Predictions of a model fitted to DFT for known or invented materials (not calculations)

We ran ML-r²SCAN on monoclinic La6BSe5 (space group C2/m, #12) and found that its second-order elastic constant C33 is 106 GPa.